Machine-learning estimates for possibly hypothetical materials (not first-principles results).

Li2Pb5Cl12 (C2/m) by ML-r²SCAN+rVV10 (remark: without LO-TO splitting) => highest Γ-point phonon frequency 310 cm⁻¹
amorphous Al$_{0.45}$Si$_{0.28}$Hf$_{0.27}$O$_{1.775}$ by ML-r²SCAN+rVV10 (remark: a learned potential made the glass) => mass density 4.8 g/cm3
Cu3Be2B3Te8 (C2/c) by ML-r²SCAN => high-frequency relative permittivity 10
monolayer antimonene on HfN(100) by ML-r²SCAN+rVV10 with HSE06 band edges (remark: this method failed a lab check) => Φ$_{Bn}$ 0.6 eV
tetragonal YSi$_{2}$ (001)/tetragonal SrMoO$_{4}$ (001) by ML-r²SCAN+rVV10 (remark: this method failed a lab check) => work of separation per unit area 0.8 J m⁻²
P42/mnm MnO2(100) on F-43m GaAs(110), fit 3 by ML-r²SCAN+rVV10 with HSE06 band edges => valence band step from GaAs to MnO$_{2}$ -1.3 eV
amorphous TaSiLaO$_{x}$N$_{y}$ (Ta:Si:La = 58:39:3, O:N = 69:31) by an ML model of a learned potential => mass density 5.8 g/cm3
Zn$_{3}$Fe$_{2}$SiS$_{8}$ (Cc), Zn vacancy, at the allowed chemical potentials that minimize its formation energy by ML-r²SCAN with HSE06 band edges (remark: further charges may be stable) => formation energy with the Fermi level at midgap 1.1 eV
BeFe$_{3}$Sc$_{4}$ (I4/mmm), (112)-oriented surface by ML-r²SCAN => vacuum work function 3.2 eV
amorphous Y$_{0.52}$Al$_{0.48}$O$_{1.5}$ by ML-r²SCAN (remark: a learned potential made the glass) => estimated E$_{g}$ (with band tails) 4.2 eV
Pm-3m HfRu(110) on I41/amd Mg2NF(001) by ML-r²SCAN+rVV10 with HSE06 band edges (remark: this method failed a lab check) => Φ$_{Bn}$ 1.3 eV
Sr$_{2}$Li$_{2}$NpS$_{5}$ (P-42c) by ML-r²SCAN => electron band mass 10 m0
SnS monolayer on an In (001) electrode by ML-r²SCAN+rVV10 with HSE06 band edges (remark: this method failed a lab check) => Φ$_{Bn}$ 0.8 eV
amorphous Mg$_{0.95}$La$_{0.05}$O$_{1.025}$ by ML-r²SCAN with HSE06's shift (remark: a learned potential made the glass; this method failed a lab check) => estimated Tauc gap 4.4 eV
BaTlMnFeO$_{5}$ (P4mm) by ML-r²SCAN+U => modulus of rigidity (G) 48 GPa
ScZrRuS (F-43m) by ML-r²SCAN => ΔE$_{f}$ -1.0 eV/atom
Mn$_{6}$GePo$_{4}$ (I4/mmm), (211)-oriented surface by ML-r²SCAN+rVV10 => specific surface energy 0.5 J m⁻²
Mo$_{2}$Ru$_{2}$N (P6$_{3}$/mmc) by ML-r²SCAN => modulus of rigidity (G) 171 GPa
P-3m1 Rb2PtC2(10-10) on P42/mnm SnO2(100) by ML-r²SCAN+rVV10 with HSE06 band edges => valence band step from SnO$_{2}$ to Rb$_{2}$PtC$_{2}$ 3.5 eV
Mg3Zn12Fe2Pt16 (Cm) by ML-r²SCAN => free-carrier plasma frequency 4.1 eV
CsKAgO(BrO$_{3}$) (Pca2$_{1}$) by ML-HSE => estimated bandgap energy 2.8 eV
amorphous Zr69Mo31 oxynitride with 58% N by ML-r²SCAN+rVV10 (remark: a learned potential made the glass) => formation energy per atom (E$_{form}$) -2.1 eV/atom
amorphous HfMgO$_{x}$N$_{y}$ (Hf:Mg = 87:13, O:N = 51:49) by ML-r²SCAN+rVV10 (remark: a learned potential made the glass) => mass density 9.5 g/cm3
TlRhBr$_{6}$ (C2) by ML-r²SCAN+rVV10 => hole effective mass 2.2 m0